Read every value below as a machine-learned estimate of what the stated method would give, not as a calculation or measurement. Some random noise has been added.

Our ML-predicted r²SCAN estimate of the dopant segregation energy (positive if the dopant prefers the semiconductor interior to every interface site) for the Se-on-Si substitution at the interface between CuGa2 and Si(111) (remark: an idealized interface) is -1.99 eV.
For the segregation energy of the N_Si substitutional defect at the plane of contact between Cu3Se2 (relaxed from COD 9009856) and Si(110) (remark: an idealized interface), ML-predicted r²SCAN yields about -2.81 eV.
Method: ML-predicted r²SCAN; property: interfacial segregation energy; structure: substitutional C at the interface between Sb and Si(111) (remark: an idealized interface); value: 0.03 eV.
Estimated solute segregation energy (energy with the dopant at its preferred interface site less that with it in the semiconductor) for the Sb-on-Ge substitution located at the Ge(001)/Li (bcc) boundary (remark: an idealized interface) (ML-predicted r²SCAN): about -1.74 eV.
The ML-predicted r²SCAN prediction for the segregation energy per atom (most stable interface position minus a position inside the semiconductor) of an extra Li atom between lattice sites in the interfacial region of YGe/Si(001) (remark: an idealized interface) is -0.47 eV.
According to ML-predicted r²SCAN, the interfacial dopant segregation energy for interstitial Ta sitting between the a-Si0.7Ge0.3O2 film and the Si(001) surface (remark: an idealized interface; a learned potential made the glass) equals -1.33 eV.
The short answer is that the ML-predicted r²SCAN solute segregation energy (energy with the dopant at its preferred interface site less that with it in the semiconductor) for a single B atom replacing Si located at the SiGe(001)/Zr5Ge3 boundary (remark: an idealized interface) is -0.9 eV.
This section concerns a single N interstitial at the buried interface of BeAu (relaxed from COD 1510595)-covered Si(001) (remark: an idealized interface), whose segregation energy in ML-predicted r²SCAN is about -1.4 eV.
